Machine-learning estimates, not calculations

compound	method	remark	work of separation [J m⁻²]
F-43m BN(100) on R-3m Bi2Te2Se(0001)	ML-predicted r2SCAN+rVV10	-	0.41
tetragonal MnPd(101) on a trigonal La2O2Se(01-11) substrate	ML-predicted r2SCAN+rVV10	this method failed a lab check: work of separation	1.25